A fitted model's guesses for possibly hypothetical materials.

Task: estimate the ML-r2SCAN meta-GGA result for K2AgO(NO3) in Pca2_1.
Answer: predicted least direct gap slope with log volume 1.53 eV

Task: estimate the ML-r2SCAN+rVV10 with HSE06 band edges result for substitutional S on the Se site (S_Se) in Te2Se in P6_3mc (growth conditions most conducive to defect formation) (remark: further charges may be stable).
Answer: formation energy with Fermi level at valence band top (charge +1) 0.41 eV

Task: estimate the ML-r2SCAN meta-GGA result for SrAuAs2 in Cmcm.
Answer: longitudinal sound speed 3.49 km/s

Task: estimate the ML-r2SCAN meta-GGA result for La2Ag3Zn4Si in P-4m2.
Answer: absorption of a small sphere in water (700 to 1350 nm) 4.93 μm²/μm³

Q: What does ML-r2SCAN meta-GGA give for TmV3B in Pm-3m (remark: 4f moments left out)?
A: The log moment slope with log volume is 2.40.

Q: What does ML-HSE06 + spin-orbit coupling give for the junction between Ga0.875Al0.125P and GaP, strained to In0.6875Ga0.3125P (001)?
A: The predicted second layer's gap is 1.20 eV.

Task: estimate the ML-r2SCAN and r2SCAN+rVV10 result for ZnSb2F12 in P-1.
Answer: refractive index 1.493

Task: estimate the ML-r2SCAN + spin-orbit coupling result for CaGa4Se7 in Pmn21.
Answer: r2SCAN gap with the coupling 2.32 eV